Mg on Nd's site in NdOsO4 (space group Pna21) (in the growth that favours it most) was studied in ML-r²SCAN with HSE06 band edges (remark: further charges may be stable), where its formation energy with Fermi level at valence band top (charge -1) equals 2.59 eV.

Within ML-r²SCAN with HSE06 band edges, the V_Ta defect in TaP2O7 (space group Pa-3) (optimal growth conditions for forming the defect) (remark: further charges may be stable) is found to have a formation energy with Fermi level at valence band top (charge -1) of 4.28 eV.

The V_S defect in Hg2CdMgS4 (space group I-42m) (optimal growth conditions for forming the defect) was studied in ML-r²SCAN+rVV10 with HSE06 band edges (remark: further charges may be stable), where its formation energy with Fermi level at valence band top (charge -1) equals 3.70 eV.

Within ML-r²SCAN with HSE06 band edges, the N_O defect in Sb2S3O12 (space group P21/c) (optimal growth conditions for forming the defect) (remark: further charges may be stable) is found to have a formation energy with Fermi level at valence band top (charge -1) of 4.87 eV.

N on O's site in MgTiO3 (space group R-3) (in the growth that favours it most) was studied in ML-r²SCAN with HSE06 band edges (remark: further charges may be stable), where its formation energy with Fermi level at valence band top (charge -1) equals 4.88 eV.

The I_i defect in AgKHSeI (space group Pnma) (optimal growth conditions for forming the defect) was studied in ML-r²SCAN with HSE06 band edges (remark: further charges may be stable), where its formation energy with Fermi level at valence band top (charge -1) equals 2.93 eV.

Within ML-r²SCAN with HSE06 band edges, the Ce_Li defect in Li2CN2 (space group I4/mmm) (optimal growth conditions for forming the defect) (remark: further charges may be stable) is found to have a formation energy with Fermi level at valence band top (charge -1) of 9.13 eV.

N on S's site in Ba3B2S6 (space group C2/c) (in the growth that favours it most) was studied in ML-r²SCAN with HSE06 band edges (remark: further charges may be stable), where its formation energy with Fermi level at valence band top (charge -1) equals 4.97 eV.

Within ML-r²SCAN+rVV10 with HSE06 band edges, the Al_Ge defect in Ba2GeSb4S10 (space group P42/mbc) (optimal growth conditions for forming the defect) (remark: further charges may be stable) is found to have a formation energy with Fermi level at valence band top (charge -1) of 1.07 eV.

The Cl_S defect in MoS3 (space group Ama2) (optimal growth conditions for forming the defect) was studied in ML-r²SCAN+rVV10 with HSE06 band edges (remark: further charges may be stable), where its formation energy with Fermi level at valence band top (charge -1) equals 2.16 eV.

Within ML-r²SCAN with HSE06 band edges, the Cr_Al defect in Al2Cu2SeS3 (space group C2) (optimal growth conditions for forming the defect) (remark: further charges may be stable) is found to have a formation energy with Fermi level at valence band top (charge -1) of 2.66 eV.

The Mo_Al defect in AlCuTeS (space group P1) (optimal growth conditions for forming the defect) was studied in ML-r²SCAN with HSE06 band edges (remark: further charges may be stable), where its formation energy with Fermi level at valence band top (charge -1) equals 3.58 eV.

Within ML-r²SCAN+rVV10 with HSE06 band edges, the I_Te defect in ZnSrTe2S3 (space group C2/m) (optimal growth conditions for forming the defect) (remark: further charges may be stable) is found to have a formation energy with Fermi level at valence band top (charge -1) of 1.99 eV.

The Si_As defect in LaAs2 (space group P21/c) (optimal growth conditions for forming the defect) was studied in ML-r²SCAN+rVV10 with HSE06 band edges (remark: further charges may be stable), where its formation energy with Fermi level at valence band top (charge -1) equals 1.57 eV.

Within ML-r²SCAN with HSE06 band edges, the V_Se defect in ThBeAg2Se4 (space group C2/c) (optimal growth conditions for forming the defect) (remark: further charges may be stable) is found to have a formation energy with Fermi level at valence band top (charge -1) of 4.12 eV.

Within ML-r²SCAN with HSE06 band edges, the N_O defect in Bi2Ba2O5 (space group P21/c) (optimal growth conditions for forming the defect) (remark: further charges may be stable) is found to have a formation energy with Fermi level at valence band top (charge -1) of 4.46 eV.

The H_i defect in HfSiO4 (space group I41/amd) (optimal growth conditions for forming the defect) was studied in ML-r²SCAN with HSE06 band edges (remark: further charges may be stable), where its formation energy with Fermi level at valence band top (charge -1) equals 7.35 eV.

Within ML-r²SCAN with HSE06 band edges, the Si_V defect in V2Ca4O9 (space group P21/c) (optimal growth conditions for forming the defect) (remark: further charges may be stable) is found to have a formation energy with Fermi level at valence band top (charge -1) of 2.64 eV.

Within ML-r²SCAN with HSE06 band edges, the N_O defect in ZnMg4O5 (space group C2/m) (optimal growth conditions for forming the defect) (remark: further charges may be stable) is found to have a formation energy with Fermi level at valence band top (charge -1) of 5.33 eV.

Within ML-r²SCAN with HSE06 band edges, interstitial H in ZnAs2 (space group P21/c) (in the growth that favours it most) (remark: further charges may be stable) is found to have a formation energy with Fermi level at valence band top (charge -1) of 2.34 eV.

Within ML-r²SCAN with HSE06 band edges, the V_N defect in ScAs2N3 (space group P21/m) (optimal growth conditions for forming the defect) (remark: further charges may be stable) is found to have a formation energy with Fermi level at valence band top (charge -1) of 2.33 eV.

Within ML-r²SCAN+rVV10 with HSE06 band edges, the Se_Cd defect in HgCd6MgSe8 (space group I-4m2) (optimal growth conditions for forming the defect) (remark: further charges may be stable) is found to have a formation energy with Fermi level at valence band top (charge -1) of 3.12 eV.

The V_Mo defect in MoGaO4 (space group I41md) (optimal growth conditions for forming the defect) was studied in ML-r²SCAN with HSE06 band edges (remark: further charges may be stable), where its formation energy with Fermi level at valence band top (charge -1) equals 6.86 eV.

Al on Ge's site in BaGe2 (space group Pnma) (in the growth that favours it most) was studied in ML-r²SCAN with HSE06 band edges (remark: further charges may be stable), where its formation energy with Fermi level at valence band top (charge -1) equals 1.26 eV.

Within ML-r²SCAN with HSE06 band edges, the Li_Cd defect in Cd7MgO8 (space group P3m1) (optimal growth conditions for forming the defect) (remark: further charges may be stable) is found to have a formation energy with Fermi level at valence band top (charge -1) of 2.11 eV.

The Tl_O defect in Zr7Sr2O16 (space group R-3) (optimal growth conditions for forming the defect) was studied in ML-r²SCAN with HSE06 band edges (remark: further charges may be stable), where its formation energy with Fermi level at valence band top (charge -1) equals 7.89 eV.

Zr on Bi's site in BiSnSbO6 (space group P-31c) (in the growth that favours it most) was studied in ML-r²SCAN with HSE06 band edges (remark: further charges may be stable), where its formation energy with Fermi level at valence band top (charge -1) equals 5.35 eV.

F on Te's site in GaTe (space group C2/m) (in the growth that favours it most) was studied in ML-r²SCAN+rVV10 with HSE06 band edges (remark: further charges may be stable), where its formation energy with Fermi level at valence band top (charge -1) equals 2.32 eV.

The V_Ga defect in Ga2SeS2 (space group I41md) (optimal growth conditions for forming the defect) was studied in ML-r²SCAN+rVV10 with HSE06 band edges (remark: further charges may be stable), where its formation energy with Fermi level at valence band top (charge -1) equals 3.35 eV.

S on F's site in Cs2NaScF6 (space group Fm-3m) (in the growth that favours it most) was studied in ML-r²SCAN with HSE06 band edges (remark: further charges may be stable), where its formation energy with Fermi level at valence band top (charge -1) equals 7.65 eV.

The Si_Fe defect in Th2FeSe5 (space group C2/c) (optimal growth conditions for forming the defect) was studied in ML-r²SCAN with HSE06 band edges (remark: further charges may be stable), where its formation energy with Fermi level at valence band top (charge -1) equals 3.08 eV.

Si on N's site in Ba2GaSiN (space group P21/m) (in the growth that favours it most) was studied in ML-r²SCAN+rVV10 with HSE06 band edges (remark: further charges may be stable), where its formation energy with Fermi level at valence band top (charge -1) equals 2.75 eV.